Calculated results with some random noise added

Within approximate HSE06, a lanthanum-on-aluminum substitution paired with a silicon-on-aluminum substitution in corundum (aluminum(III) oxide) is found to have a binding energy E_b for La_Al^{×} + Si_Al′ ⇌ (La_Al-Si_Al)′ (> 0 is attractive) of 0.5 eV.
Al on Zn's site next to Li on Zn's site in wurtzite ZnO (P63mc) was studied in approximate HSE06 (remark: Li_Zn probably holds its hole too weakly here), where its binding energy E_b for Al_Zn^{•} + Li_Zn′ ⇌ (Al_Zn-Li_Zn)^{×} (> 0 is attractive) equals 0.54 eV.
Within approximate r2SCAN, interstitial palladium (Pd_i) diffusion in wurtzite beryllium monoxide (P6_3mc) (charge state 0) is found to have a migration barrier within the (0 0 1) plane of 0.85 eV.
A nitrogen-on-oxygen substitution paired with a silicon-on-yttrium substitution in cubic yttrium sesquioxide (Ia-3) was studied in approximate HSE06, where its transition level ε(4+/3+) measured from the VBM equals 1.36 eV.
Si on Sb's site next to a vacancy of Ga in zinc-blende GaSb (F-43m) was studied in approximate HSE06 (remark: Si_Sb–v_Ga can rearrange into a lower defect), where its binding energy E_b for Fermi energy at the valence band edge (> 0 is attractive) equals 0 eV.
Within approximate HSE06, a tin vacancy defect paired with hydrogen in an interstitial position in tetragonal rutile tin(IV) oxide (remark: the host may rearrange around v_Sn–H_i(0); v_Sn–H_i can rearrange into a lower defect) is found to have a transition level ε(0/2-) measured from the VBM of 2.02 eV.
A lanthanum-on-strontium substitution paired with a sodium-on-strontium substitution in tetragonal strontium titanium trioxide (I4/mcm) was studied in approximate HSE06 (remark: sensitive to the host's soft mode; the perfect host can distort, which the reference lacks), where its binding energy E_b for Fermi energy at mid-gap (> 0 is attractive) equals -0.11 eV.
A vacancy of Ge next to interstitial H in zinc-blende SiGe (F-43m) (an ordered alloy) was studied in approximate HSE06 (remark: v_Ge–H_i(-2) can rearrange into a lower defect; v_Ge–H_i(-3) can rearrange into a lower defect; at or just beyond a band edge in HSE06), where its transition level ε(2-/3-) measured from the VBM equals 1.02 eV.
A fluorine-on-oxygen substitution paired with a zirconium-on-lanthanum substitution in hexagonal lanthanum sesquioxide (P-3m1) was studied in approximate HSE06 (remark: a level of F_O–Zr_La(-2) may be missing), where its transition level ε(-/2-) measured from the VBM equals 5.34 eV.
Within approximate HSE06, a fluorine-on-carbon substitution paired with a carbon vacancy defect in 4H-carborundum is found to have a transition level ε(2+/+) measured down from the CBM of 2 eV.
Within approximate r2SCAN, interstitial ruthenium (Ru_i) diffusion in wurtzite gallium mononitride (P6_3mc) (charge state +2) (remark: At the highest saddle the closed shell isn't the lowest electronic state; If the spin changes on the way, to 2 unpaired electrons, the barrier in r2SCAN could be as low as 2.25 eV; If the spin changes on the way, to 2 unpaired electrons, the barrier in HSE06 could be as low as 2.46 eV) is found to have a migration barrier within the (0 0 1) plane of 2.69 eV.
A tungsten-on-hafnium substitution in o-hafnium(IV) oxide (Pca2_1) was studied in approximate HSE06 (remark: some electrons of W_Hf(-4) may be the host's own), where its transition level ε(3-/4-) measured from the VBM equals 4.83 eV.
Within approximate HSE06, Sn migration by the vacancy mechanism in ZnSe (F-43m) (zinc-blende, on Zn's site, paired with a vacancy of Zn, charge 0) is found to have an E_mig for 3D diffusion of 1.31 eV.
Within approximate HSE06, a magnesium-on-hafnium substitution paired with a titanium-on-hafnium substitution in ordered Hf0.5Zr0.5O2 (Pc) (ordered alloy structure) is found to have a binding energy E_b for Fermi energy at the conduction band edge (> 0 is attractive) of -0.1 eV.
Within approximate HSE06, a nitrogen-on-oxygen substitution paired with a zinc-on-indium substitution in bixbyite diindium trioxide is found to have a binding energy E_b for N_O^{••} + Zn_In′ ⇌ (N_O-Zn_In)^{•} (> 0 is attractive) of 1.64 eV.
Within approximate HSE06, a germanium-on-silicon substitution paired with an oxygen vacancy defect in low quartz (silicon(IV) oxide) is found to have a binding energy E_b for Ge_Si^{×} + Vac_O^{×} ⇌ (Ge_Si-Vac_O)^{×} (> 0 is attractive) of 1.45 eV.